CsGaH4 (Pnma), H vacancy by ML-HSE06 hybrid DFT (remark: further charges may be stable) → transition level above valence band (+1/0) 3.89 eV